Values estimated by a neural network

Within ML-DFT-r2SCAN, Ca2YAlO5 (Ima2) is found to have an estimated VBM–CBM gap of 4.2 eV.

Rb$_2$Cd$_3$B$_2$Te$_4$Se$_3$ (Ibam) was studied in ML-r2SCAN+rVV10, where its estimated VBM–CBM gap equals 2.0 eV.

Rb$_5$Hf$_2$Np$_3$Ti$_5$O$_{30}$ (P-1) was studied in ML-DFT-r2SCAN, where its estimated VBM–CBM gap equals 1.0 eV.

Within ML-DFT-r2SCAN, ZnFe$_3$Tc$_3$Ni$_6$F$_3$ (P4/mmm) is found to have an estimated VBM–CBM gap of 0.0 eV.